Machine-learning estimates, not calculations

ML-estimated r2SCAN+rVV10 gives Cmcm TiSi2(001) on I-42d CuInS2(101) (remark: this method failed a lab check: work of separation) a work of separation (WoS) of 1.1 J m-2.
ML-estimated r2SCAN+rVV10 predicts that a tetragonal Ta2B(001)/MAX-phase Ti2GaN(0001) stack has a work of separation (WoS) of 5.3 J m-2.